A fitted model's guesses for real and hypothetical materials (not calculations).

MgTe₂(110) [Pa3̄] with a PbS(110) [Fm3̄m] overlayer
functional: ML-r2SCAN+rVV10
remark: this method failed a lab check
separation work: 0.65 J m⁻²

AlSb(110) [F4̄3m] with a CaSO₄(001) [Cmcm] overlayer
functional: ML-r2SCAN+rVV10
remark: this method failed a lab check
separation work: 0.34 J m⁻²

I41/amd LuVO4(100) on R-3 CaMgC2O6(21-34)
functional: ML-r2SCAN+rVV10
remark: this method failed a lab check
separation work: 1.11 J m⁻²

HgF₂(110) [Fm3̄m] with a Cu₂GeTe₃(010) [Imm2] overlayer
functional: ML-r2SCAN+rVV10
remark: this method failed a lab check
separation work: 1.01 J m⁻²

P-62m Pd2Si(10-10) on I-42m V3S(101)
functional: ML-r2SCAN+rVV10
remark: this method failed a lab check
separation work: 3.41 J m⁻²

ZrOS(110) [P2₁3] with a MoC(101̄0) [P6̄m2] overlayer
functional: ML-r2SCAN+rVV10
remark: this method failed a lab check
separation work: 1.41 J m⁻²

BaCl₂(001) [Pnma] with a TiSi₂(010) [Cmcm] overlayer
functional: ML-r2SCAN+rVV10
remark: this method failed a lab check
separation work: 0.66 J m⁻²

Fd-3m Bi2Sn2O7(110) on F-43m ZnTe(110)
functional: ML-r2SCAN+rVV10
remark: this method failed a lab check
separation work: 0.39 J m⁻²

Ta(110) [Im3̄m] with a BaZrO₃(100) [Pm3̄m] overlayer
functional: ML-r2SCAN+rVV10
remark: this method failed a lab check
separation work: 2.26 J m⁻²

MgSiAs₂(110) [I4̄2d] with an Ag(110) [Fm3̄m] overlayer
functional: ML-r2SCAN+rVV10
remark: this method failed a lab check
separation work: 1.22 J m⁻²

BP(100) [F4̄3m] with a Cu(100) [Fm3̄m] overlayer
functional: ML-r2SCAN+rVV10
remark: this method failed a lab check
separation work: 2.78 J m⁻²

BP(111)B [F4̄3m] with a NiSi₂(110) [Fm3̄m] overlayer
functional: ML-r2SCAN+rVV10
remark: this method failed a lab check
separation work: 2.02 J m⁻²

AgAlO₂(101̄0) [P6₃/mmc] with an As₂Se₃(010) [P2₁/c] overlayer
functional: ML-r2SCAN+rVV10
remark: this method failed a lab check
separation work: 0.43 J m⁻²

AlAs(100) [F4̄3m] with an InGaN₂(110) [Pmc2₁] [wurtzite (10-10)] overlayer
functional: ML-r2SCAN+rVV10
remark: this method failed a lab check
separation work: 2.08 J m⁻²

I4/mmm In(001) on F-43m GaAs(110)
functional: ML-r2SCAN+rVV10
remark: this method failed a lab check
separation work: 0.72 J m⁻²

CdP₂(100) [Pna2₁] with a Cs₂S(001) [Pnma] overlayer
functional: ML-r2SCAN+rVV10
remark: this method failed a lab check
separation work: 0.55 J m⁻²

C(111) [Fd3̄m] with an AgCu₂PS₄(010) [Pmn2₁] overlayer
functional: ML-r2SCAN+rVV10
remark: this method failed a lab check
separation work: 2.26 J m⁻²

Sb₂S₃(101) [Pnma] with a Pd₂₀Te₇(112̄0) [R3̄] overlayer, coincidence cell 2
functional: ML-r2SCAN+rVV10
remark: this method failed a lab check
separation work: 1.07 J m⁻²

C2/c SrSiO3(10-1) on P-3m1 BaMg2As2(0001)
functional: ML-r2SCAN+rVV10
remark: this method failed a lab check
separation work: 0.72 J m⁻²

Fm-3m CaF2(111) on P63/mmc BaNiO3(10-10)
functional: ML-r2SCAN+rVV10
remark: this method failed a lab check
separation work: 0.40 J m⁻²

LaTaO₄(100) [P2₁/c] with an AlSb(110) [F4̄3m] overlayer
functional: ML-r2SCAN+rVV10
remark: this method failed a lab check
separation work: 0.87 J m⁻²

CaPdF₆(011̄2) [R3̄] with a LaTaO₄(100) [P2₁/c] overlayer
functional: ML-r2SCAN+rVV10
remark: this method failed a lab check
separation work: 0.78 J m⁻²

UO₃(110) [Pm3̄m] with a PdHg(101) [P4/mmm] overlayer
functional: ML-r2SCAN+rVV10
remark: this method failed a lab check
separation work: 0.71 J m⁻²

BeSe(110) [F4̄3m] with a ZnSe(111)A [F4̄3m] overlayer
functional: ML-r2SCAN+rVV10
remark: this method failed a lab check
separation work: 0.41 J m⁻²

CuAlTe₂(110) [I4̄2d] with a Ca₃SnO(110) [Pm3̄m] overlayer, coincidence cell 2
functional: ML-r2SCAN+rVV10
remark: this method failed a lab check
separation work: 1.00 J m⁻²

P31c Si3N4(10-10) on P4/nmm CaHBr(001), fit 2
functional: ML-r2SCAN+rVV10
remark: this method failed a lab check
separation work: 0.43 J m⁻²

TiSi₂(001) [Fddd] with an YZn(100) [Pm3̄m] overlayer
functional: ML-r2SCAN+rVV10
remark: this method failed a lab check
separation work: 3.00 J m⁻²

SbI₃(0001) [R3̄] with a Cr(110) [Im3̄m] overlayer
functional: ML-r2SCAN+rVV10
remark: this method failed a lab check
separation work: 1.44 J m⁻²

PdGa(100) [P2₁3] with a Na(100) [Im3̄m] overlayer
functional: ML-r2SCAN+rVV10
remark: this method failed a lab check
separation work: 1.22 J m⁻²

WSe₂(0001) [P6₃/mmc] with a LiZn(110) [Fd3̄m] overlayer
functional: ML-r2SCAN+rVV10
remark: this method failed a lab check
separation work: 0.45 J m⁻²

GeS(112̄0) [R3m] with an IrO₂(100) [P4₂/mnm] overlayer
functional: ML-r2SCAN+rVV10
remark: this method failed a lab check
separation work: 2.24 J m⁻²

P63/mmc GaS(0001) on I4/mcm Fe2B(211)
functional: ML-r2SCAN+rVV10
remark: this method failed a lab check
separation work: 0.66 J m⁻²